Predictions of a model fitted to DFT for materials that may not exist:

ML-DFT-r2SCAN gives RaSr2CuSe2O10 (space group P21) a hole effective mass of 15.2 mₑ.
ML-HSE06 with spin-orbit coupling where it matters, averaged at 300 K, over all directions gives Al2SiSbO5F5 (space group Pnma) (carriers: holes) a direction-averaged hole mass from HSE06 of 3.5 mₑ.
ML-DFT-r2SCAN predicts that Na3Nd(BO3)2 (space group P21/c) has a hole effective mass of 4.0 mₑ.
ML-r²SCAN+rVV10 gives Ca9H13HgCuN2O3 (space group P21) a hole effective mass of 4.4 mₑ.
ML-r²SCAN+rVV10 gives CsScZr2N4 (space group P63/mmc) a hole effective mass of 0.92 mₑ.
ML-r²SCAN+U predicts that Bi2Ga2Cr2O9 (space group Pbam) has a hole effective mass of 5.1 mₑ.
ML-DFT-r2SCAN predicts that AlVO4 (space group P-3m1) has a hole effective mass of 2.47 mₑ.
ML-r²SCAN+rVV10 predicts that Li16H18Fe2O (space group P-1) has a hole effective mass of 26.4 mₑ.
ML-r²SCAN+rVV10 predicts that Sn3GeSe2S2 (space group R3m) has a hole effective mass of 0.275 mₑ.
ML-DFT-r2SCAN gives Zn2MoO5 (space group Pna21) a hole effective mass of 4.1 mₑ.
ML-r²SCAN+U gives WGeTeO6 (space group P-31c) a hole effective mass of 1.04 mₑ.
ML-DFT-r2SCAN gives Rb6AmO6 (space group R-3) a hole effective mass of 11.8 mₑ.
ML-r²SCAN+rVV10 predicts that K5Rb2Bi4TeAu7 (space group Cmmm) has a hole effective mass of 0.54 mₑ.
ML-DFT-r2SCAN gives Rb2HAsO4·2H2O (space group P21/c) a hole effective mass of 31.7 mₑ.
ML-DFT-r2SCAN predicts that LaPdF6 (space group Fm-3m) has a hole effective mass of 1.30 mₑ.
ML-DFT-r2SCAN gives TlIO4 (space group I41/a) a hole effective mass of 3.15 mₑ.
ML-r²SCAN+rVV10 gives Ba5Np2Mn2SnSe11S (space group C2/c) a hole effective mass of 4.0 mₑ.
ML-DFT-r2SCAN gives KAuNF6 (space group Pbcm) a hole effective mass of 10.9 mₑ.
ML-r²SCAN+rVV10 predicts that BaH2Te (space group C2/m) has a hole effective mass of 0.94 mₑ.
ML-r²SCAN+U gives Hg2MnWO6 (space group P-1) a hole effective mass of 3.5 mₑ.
ML-r²SCAN+rVV10 gives CsCdRuCl6 (space group C2) a hole effective mass of 12.7 mₑ.
ML-r²SCAN+rVV10 gives RbCaCdCl5 (space group C2/c) a hole effective mass of 5.4 mₑ.
ML-r²SCAN+rVV10 gives C14H15FeNO2 (space group P21) a hole effective mass of 26.7 mₑ.
ML-DFT-r2SCAN gives LiAcZn3As2O8 (space group P-4m2) a hole effective mass of 2.57 mₑ.
ML-r²SCAN+rVV10 gives Zr4VCu6O12F7 (space group I-4m2) a hole effective mass of 9.7 mₑ.
ML-DFT-r2SCAN gives Mg5TeSe3S (space group P3m1) a hole effective mass of 0.89 mₑ.
ML-r²SCAN+rVV10 predicts that NiH20C11I2N3 (space group P-1) has a hole effective mass of 11.0 mₑ.
ML-r²SCAN+U gives KTi2Ge2WO11 (space group C2/c) a hole effective mass of 14.6 mₑ.
ML-r²SCAN+U predicts that ZnNiAs2O7 (space group P21/c) has a hole effective mass of 10.5 mₑ.
ML-r²SCAN, averaged at 300 K, over all directions predicts that Al2ZnSnAs2P2 (space group P-1) has a mean hole effective mass m_h* of 0.48 mₑ.
ML-DFT-r2SCAN predicts that Sr2BiRuO6 (space group P21/c) has a hole effective mass of 0.85 mₑ.
ML-r²SCAN+U gives HgCo2Mn2O8 (space group Imm2) a hole effective mass of 4.8 mₑ.